Q: What does ML-r2SCAN shifted to the HSE06 gap give for tetragonal AgGdMo₄O₁₄ [I4]?
A: The RI (long-wavelength limit) is 2.01.

Task: estimate the ML-r2SCAN+U shifted to the HSE06 gap result for CoSn(PO4)2 [P21/m].
Answer: RI (long-wavelength limit) 1.73

Task: estimate the ML-r2SCAN+U+rVV10 shifted to the HSE06 gap result for orthorhombic MnIn₄CuCl₈ [Pna2₁].
Answer: RI (long-wavelength limit) 2.16

Q: What does ML-r2SCAN shifted to the HSE06 gap give for rhombohedral BaSrInBiO₅ [R3]?
A: The RI (long-wavelength limit) is 2.12.

Task: estimate the ML-r2SCAN+U shifted to the HSE06 gap result for tetragonal KCrF₃ [P4/mmm].
Answer: RI (long-wavelength limit) 1.491

Q: What does ML-r2SCAN shifted to the HSE06 gap give for CdSe2 [Pa-3]?
A: The RI (long-wavelength limit) is 2.87.

Task: estimate the ML-r2SCAN shifted to the HSE06 gap result for tetragonal Ca₂LaCu₂TeS₂F₃ [P4mm].
Answer: RI (long-wavelength limit) 2.36

Task: estimate the ML-r2SCAN shifted to the HSE06 gap result for trigonal BiSnNbO₆ [P312].
Answer: RI (long-wavelength limit) 2.25

Task: estimate the ML-r2SCAN shifted to the HSE06 gap result for cubic FrCs₇Rb₄In₄F₂₄ [Fm3̄m].
Answer: RI (long-wavelength limit) 1.464

Q: What does ML-r2SCAN+U+rVV10 shifted to the HSE06 gap give for monoclinic Fe₂CaI₈ [C2/m]?
A: The RI (long-wavelength limit) is 2.16.

Task: estimate the ML-r2SCAN shifted to the HSE06 gap result for tetragonal FrHF₂ [I4/mcm].
Answer: RI (long-wavelength limit) 1.465

Task: estimate the ML-r2SCAN+rVV10 shifted to the HSE06 gap result for K2LaScS4 [P2/m].
Answer: RI (long-wavelength limit) 2.20